A fitted model's guesses for possibly hypothetical materials (not simulated directly):

Within ML-r2SCAN with HSE06's shift, amorphous Ge18Sb10S72 (remark: a learned potential made the glass; this method failed a lab check) is found to have an estimated optical band gap Eg from the Tauc plot of 2.29 eV.
Within ML-r2SCAN with HSE06's shift, amorphous Sn98B2 oxynitride with 70% N (remark: a learned potential made the glass; this method failed a lab check) is found to have an estimated optical band gap Eg from the Tauc plot of 1.49 eV.
Within ML-r2SCAN with HSE06's shift, non-crystalline (Al₂O₃)₀.₂₇₉(SiO₂)₀.₄₇₁(P₂O₅)₀.₁₅(BaO)₀.₁ (remark: a learned potential made the glass; this method failed a lab check) is found to have an estimated optical band gap Eg from the Tauc plot of 6.87 eV.
non-crystalline Ge₈Si₂₂B₆₂Te₈ (at.%) was studied in ML-r2SCAN with HSE06's shift (remark: a learned potential made the glass; this method failed a lab check), where its estimated optical band gap Eg from the Tauc plot equals 1.95 eV.
non-crystalline Hf₀.₈₉Al₀.₁₁O₀.₉₉N₀.₆₃ was studied in ML-r2SCAN with HSE06's shift (remark: a learned potential made the glass; this method failed a lab check), where its estimated optical band gap Eg from the Tauc plot equals 3.51 eV.
Within ML-r2SCAN with HSE06's shift, non-crystalline HfO₂–TiO₂ (60 mol% HfO₂, 40 mol% TiO₂) (remark: a learned potential made the glass; this method failed a lab check) is found to have an estimated optical band gap Eg from the Tauc plot of 4.23 eV.
Within ML-r2SCAN with HSE06's shift, non-crystalline SiO₂–Ta₂O₅ (90.1 mol% SiO₂, 9.9 mol% Ta₂O₅) (remark: a learned potential made the glass; this method failed a lab check) is found to have an estimated optical band gap Eg from the Tauc plot of 5.61 eV.
Within ML-r2SCAN with HSE06's shift, non-crystalline As₁₉Sb₇S₇₄ (at.%) (remark: a learned potential made the glass; this method failed a lab check) is found to have an estimated optical band gap Eg from the Tauc plot of 2.04 eV.
Within ML-r2SCAN with HSE06's shift, amorphous Ga51As9Sb40 (remark: a learned potential made the glass; this method failed a lab check) is found to have an estimated optical band gap Eg from the Tauc plot of 0.53 eV.
non-crystalline Zn₂₂Ga₁₅Te₅₀Se₁₃ (at.%) was studied in ML-r2SCAN with HSE06's shift (remark: a learned potential made the glass; this method failed a lab check), where its estimated optical band gap Eg from the Tauc plot equals 1.07 eV.
non-crystalline (Al₂O₃)₀.₅₉₆(P₂O₅)₀.₂₃₉(SiO₂)₀.₁₆₅ was studied in ML-r2SCAN with HSE06's shift (remark: a learned potential made the glass; this method failed a lab check), where its estimated optical band gap Eg from the Tauc plot equals 6.52 eV.
non-crystalline (SiO₂)₀.₅₁₅(B₂O₃)₀.₂₂₇(GeO₂)₀.₂₅₈ was studied in ML-r2SCAN with HSE06's shift (remark: a learned potential made the glass; this method failed a lab check), where its estimated optical band gap Eg from the Tauc plot equals 6.34 eV.
Within ML-r2SCAN with HSE06's shift, amorphous Hf48Si25Al21Co6 oxide (remark: a learned potential made the glass; this method failed a lab check) is found to have an estimated optical band gap Eg from the Tauc plot of 5.21 eV.
Within ML-r2SCAN with HSE06's shift, non-crystalline Sn₆Sb₃₀Se₆₄ (at.%) (remark: a learned potential made the glass; this method failed a lab check) is found to have an estimated optical band gap Eg from the Tauc plot of 1.25 eV.
Within ML-r2SCAN with HSE06's shift, non-crystalline Zr₀.₆₂Hf₀.₃₈O₁.₄₈N₀.₃₅ (remark: a learned potential made the glass; this method failed a lab check) is found to have an estimated optical band gap Eg from the Tauc plot of 3.73 eV.
Within ML-r2SCAN with HSE06's shift, amorphous Zr52Hf29Si19 oxide (remark: a learned potential made the glass; this method failed a lab check) is found to have an estimated optical band gap Eg from the Tauc plot of 5.32 eV.
non-crystalline (TiO₂)₀.₆₃(Ta₂O₅)₀.₁₈₅(Nb₂O₅)₀.₁₈₅ was studied in ML-r2SCAN with HSE06's shift (remark: a learned potential made the glass; this method failed a lab check), where its estimated optical band gap Eg from the Tauc plot equals 4.15 eV.
Within ML-r2SCAN with HSE06's shift, non-crystalline Ag₃Si₂₀Te₅₀Se₂₇ (at.%) (remark: a learned potential made the glass; this method failed a lab check) is found to have an estimated optical band gap Eg from the Tauc plot of 0.84 eV.
Within ML-r2SCAN with HSE06's shift, amorphous In64Bi25Zn11 oxide (remark: a learned potential made the glass; this method failed a lab check) is found to have an estimated optical band gap Eg from the Tauc plot of 2.65 eV.
Within ML-r2SCAN with HSE06's shift, amorphous Nb4Se96 (remark: a learned potential made the glass; this method failed a lab check) is found to have an estimated optical band gap Eg from the Tauc plot of 1.40 eV.
Within ML-r2SCAN with HSE06's shift, amorphous Ge51Sn35Zn14 oxide (remark: a learned potential made the glass; this method failed a lab check) is found to have an estimated optical band gap Eg from the Tauc plot of 2.99 eV.
Within ML-r2SCAN with HSE06's shift, non-crystalline Hf₀.₅₁Al₀.₂₆Zr₀.₂₃O₀.₉₄N₀.₆₂ (remark: a learned potential made the glass; this method failed a lab check) is found to have an estimated optical band gap Eg from the Tauc plot of 3.48 eV.
amorphous Mg29Te38Se33 was studied in ML-r2SCAN with HSE06's shift (remark: a learned potential made the glass; this method failed a lab check), where its estimated optical band gap Eg from the Tauc plot equals 1.32 eV.
non-crystalline (ZrO₂)₀.₅₅₁(La₂O₃)₀.₁₈₈(Y₂O₃)₀.₁₃(Nb₂O₅)₀.₁₃ was studied in ML-r2SCAN with HSE06's shift (remark: a learned potential made the glass; this method failed a lab check), where its estimated optical band gap Eg from the Tauc plot equals 4.67 eV.